Machine-learning estimates, not calculations

Within surrogate r2SCAN+rVV10, CuCl (110) [F$\bar{4}$3m] on a Cs$_{2}$S$_{3}$ (010) [Cmc2$_{1}$] substrate is found to have a W$_{sep}$ of 0.28 J m-2.

Within surrogate r2SCAN+rVV10, C (0001) [P6$_{3}$/mmc] on a NiO (100) [Fm$\bar{3}$m] substrate (remark: this method failed a lab check: work of separation) is found to have a W$_{sep}$ of 0.59 J m-2.